Estimates for ideal, clean interfaces

With ML-r2SCAN+rVV10, we obtain for monoclinic TaTe₂(201̄) deposited on hexagonal NbAu₂(112̄0) an ideal work of separation of 1.4 J/m².
Calculations on tetragonal Ta₅Ge₃(110) deposited on hcp Os(101̄0) with ML-r2SCAN+rVV10 yield an ideal work of separation of 5.51 J/m².
With ML-r2SCAN+rVV10, we obtain for I-4 Ti3Ge(101) on P21 HfZrO4(10-2) [ferroelectric hafnia (210)] (remark: this method failed a lab check: work of separation) an ideal work of separation of 2.46 J/m².
With ML-r2SCAN+rVV10, we obtain for bcc Cs(110) deposited on orthorhombic NaAlF₄(010) (remark: this method failed a lab check: work of separation) an ideal work of separation of 0.26 J/m².
Calculations on Pnnm Pd2B(110) on P63/mmc Tb(0001) with ML-r2SCAN+rVV10 yield an ideal work of separation of 3.67 J/m².
Calculations on rhombohedral B₁₃C₂(011̄2) deposited on orthorhombic BaBr₂(001) with ML-r2SCAN+rVV10 (remark: this method failed a lab check: work of separation) yield an ideal work of separation of 0.93 J/m².
With ML-r2SCAN+rVV10, we obtain for P63/mcm Ti5Si3(10-10) on P-62m TaN(10-11) an ideal work of separation of 3.97 J/m².
Calculations on α-Ga(001) deposited on fcc Co(100) with ML-r2SCAN+rVV10 yield an ideal work of separation of 3.42 J/m².
With ML-r2SCAN+rVV10, we obtain for monoclinic Bi₂In₄S₉(001) deposited on zinc-blende BeTe(110) an ideal work of separation of 0.92 J/m².
With ML-r2SCAN+rVV10, we obtain for Al(001) on Pt-ended PtCoO2(0001) (delafossite structure) (remark: this method has passed no lab check, and failed one on pairs that react) an ideal work of separation of 5.99 J/m².
With ML-r2SCAN+rVV10, we obtain for trigonal MgI₂(011̄1) deposited on orthorhombic BaH₂(100) an ideal work of separation of 0.79 J/m².
With ML-r2SCAN+rVV10, we obtain for hexagonal PbI₂(0001) deposited on cubic SnTe(111) an ideal work of separation of 0.24 J/m².
Calculations on I41md NbAs(001) on P-31c Ti6O(10-10) with ML-r2SCAN+rVV10 yield an ideal work of separation of 5.45 J/m².
Calculations on CsCl-type ThTe(110) deposited on rutile RuO₂(100) with ML-r2SCAN+rVV10 yield an ideal work of separation of 4.84 J/m².
Calculations on P4/mmm PdHg(111) on P-3m1 SrMg2As2(0001) with ML-r2SCAN+rVV10 (remark: this method failed a lab check: work of separation) yield an ideal work of separation of 1.65 J/m².
With ML-r2SCAN+rVV10, we obtain for the Mo₂C(101)–La(001) interface (remark: this method has passed no lab check, and failed one on pairs that react) an ideal work of separation of 3.3 J/m².
Calculations on 1T-PdTe₂(0001) deposited on rhombohedral Pt₃Te₄(0001) with ML-r2SCAN+rVV10 yield an ideal work of separation of 0.67 J/m².
Calculations on P63/mmc BaNiO3(10-10) on P21/c NdSe2(100) with ML-r2SCAN+rVV10 yield an ideal work of separation of 0.56 J/m².
Calculations on β′-TaRu(110) deposited on cubic MgS(100) with ML-r2SCAN+rVV10 (remark: this method failed a lab check: work of separation) yield an ideal work of separation of 1.64 J/m².
Calculations on hexagonal KSnAs(101̄0) deposited on cubic KHgF₃(100) with ML-r2SCAN+rVV10 yield an ideal work of separation of 1.55 J/m².
With ML-r2SCAN+rVV10, we obtain for WC-type MoP(101̄0) deposited on orthorhombic Te₂SO₇(010) (remark: this method failed a lab check: work of separation) an ideal work of separation of 0.21 J/m².
With ML-r2SCAN+rVV10, we obtain for P6/mmm ThIr5(0001) on P63/mmc Hf(0001) an ideal work of separation of 7.05 J/m².
With ML-r2SCAN+rVV10, we obtain for hexagonal Tc(0001) deposited on tetragonal Ni₂B(101) an ideal work of separation of 4.89 J/m².
With ML-r2SCAN+rVV10, we obtain for L12 Ni₃Si(100) deposited on delafossite PtCoO₂(0001) an ideal work of separation of 6.07 J/m².